Properties predicted by machine learning for materials that may not exist (not first-principles results)

According to ML-r2SCAN+rVV10, SrBiAlSe4 in P2_1/m has a hole effective mass of 0.8 m0.
According to ML-r2SCAN+rVV10, C19H15BO2 in P1 has a hole effective mass of 8 m0.
According to ML-r2SCAN meta-GGA, LiBi4AgO8 in Cmmm has a hole effective mass of 1.7 m0.
According to ML-r2SCAN+U+rVV10, V3SeBr7 in Cm has a hole effective mass of 6 m0.
According to ML-r2SCAN meta-GGA, CsTl2Zn2HF12 in Imma has a hole effective mass of 3.1 m0.
At the ML-r2SCAN meta-GGA level, Rb2YHoO4 in P2/m shows a hole effective mass of 1.9 m0.
At the ML-r2SCAN meta-GGA level, Al4RhF15 in R32 shows a hole effective mass of 26 m0.
According to ML-r2SCAN+rVV10, C15H17BrN2O4 in P2_1 has a hole effective mass of 11 m0.
According to ML-r2SCAN+rVV10, ordered AlSb0.75As0.25 in P-43m has a hole effective mass of 0.4 m0.
At the ML-r2SCAN+U+rVV10 level, CaYCr2O8 in F222 shows a hole effective mass of 7 m0.
According to ML-r2SCAN, without spin-orbit coupling, averaged at 300 K, over all directions, K6TlGaFe4O12 in P2_1 has a direction-averaged hole mass of 13 m0.
At the ML-r2SCAN+rVV10 level, ZrSeSI2 in P-1 shows a hole effective mass of 1.7 m0.
At the ML-r2SCAN meta-GGA level, AgBi6O4(PO4)4 in P-1 shows a hole effective mass of 8 m0.
At the ML-r2SCAN+U level, CrMoBiO6 in P-31c shows a hole effective mass of 1.1 m0.
According to ML-r2SCAN meta-GGA, Na2LiAgF6 in P21/c has a hole effective mass of 14 m0.
According to ML-r2SCAN+rVV10, Au2InSbSe4 in P1 has a hole effective mass of 0.7 m0.